# Predictions of a model fitted to DFT

formula & symmetry & case & functional & remark & result \\
\hline
a-Mo–Ti–Nb–P (48 at.% Mo, 27 at.% Ti, 14 at.% Nb and 11 at.% P) & - & - & ML-r2SCAN meta-GGA & a learned potential made the glass & ΔEf -0.1 eV/atom \\
amorphous Fe83Co7B7Ti3 & - & - & ML-r2SCAN meta-GGA & a learned potential made the glass & material density 7.5 g/cc \\
GaInGeO₅ & P1̄ & at 300 K & ML-r2SCAN+U & - & isotopically pure κph 8 W/(m·K) \\
Sb & R3̄m & Bi at infinite dilution & ML-r2SCAN+rVV10 & - & enthalpy of solution from the pure element 0.2 eV \\
Ti3N & Fm-3m & (111) surface & ML-r2SCAN meta-GGA & - & WF 4.4 eV \\
Co₄CdZnSi₂Se₄ & Pmc2₁ & - & ML-r2SCAN meta-GGA & - & plasma energy ħω_p 1.1 eV \\
TiReTe₃ & P2₁/m & - & ML-r2SCAN+rVV10 & - & compression modulus 55 GPa \\
amorphous P37In27Zr18Hf18 oxide & - & - & ML-r2SCAN meta-GGA & a learned potential made the glass & static dielectric constant 12 \\
GaN(0001) with an YNi overlayer & - & - & ML-r2SCAN meta-GGA & - & interfacial energy 0.1 J/m^2 \\
a-Si-Ca-O-N (cation ratio Si:Ca = 82:18, N/(N+O) = 0.36) & - & - & ML-r2SCAN+rVV10 & a learned potential made the glass & material density 2.7 g/cc \\
ZnLa (101) & Pmma & - & ML-r2SCAN meta-GGA & - & WF 2.9 eV \\
Zr₂CN & C2/c & - & ML-r2SCAN meta-GGA & - & bulk resistivity at room temperature 14 μΩ·cm \\
a-Ge–Si–Se–S (10 at.% Ge, 17 at.% Si, 8 at.% Se and 65 at.% S) & - & - & ML-r2SCAN+D3 & a learned potential made the glass & formation energy E_f -0.4 eV/atom \\
CaLa₂Si₂ (201) & P4/mbm & - & ML-r2SCAN meta-GGA & - & WF 3.1 eV \\
OsSi(110)/MoSe₂(0001) heterostructure & - & - & ML-r2SCAN+rVV10 with HSE06 band edges & - & VBO (film − the substrate) 0.5 eV \\
Cu₅Te₄S & R3m & S–Te antisite pair, charge: 0 & ML-r2SCAN meta-GGA & - & energy required to interchange two atoms on nearby lattice sites -0.1 eV \\